Surrogate-model predictions

h-BN in P63/mmc, Be on B's site next to Hf on B's site by estimated HSE06 → binding energy (positive if they attract) (Fermi level at the conduction band's bottom) -0.18 eV
zircon-type hafnium silicate, boron–molybdenum complex (B(Si)–Mo(Hf)) by estimated HSE06 → binding energy (positive if they attract) (B_Si(-1) + Mo_Hf(+2) → B_Si–Mo_Hf(+1)) 1.09 eV
ZB gallium arsenide, hydrogen–hydrogen complex (H(i)–H(i)) by ML-estimated HSE06 → binding energy (positive if they attract) (H_i(-1) + H_i(+1) → H_i–H_i(0)) 1.89 eV
zinc telluride in No. 216, molybdenum–nitrogen complex (Mo(Zn)–N(Te)) by surrogate HSE06 (remark: shallow levels aren't counted) → transition level above valence band (0/-1) 1.05 eV
cubic Y2O3 in Ia-3, C on Y's site next to Ca on Y's site by ML-predicted HSE06 (remark: shallow levels aren't counted) → transition level above valence band (0/-2) 4.33 eV
bixbyite In2O3 in Ia-3, Ge on In's site next to Si on O's site by ML-estimated HSE06 (remark: shallow levels aren't counted) → transition level above valence band (+5/+3) 1.38 eV
zinc-blende indium phosphide, interstitial gold diffusion, singly positive by ML-HSE06 → migration barrier 0.66 eV
monoclinic hafnium oxide in No. 14, vacancy–potassium complex (V(O)–K(i)) by ML-HSE06 (remark: shallow levels aren't counted) → transition level above valence band (+3/+2) 3.48 eV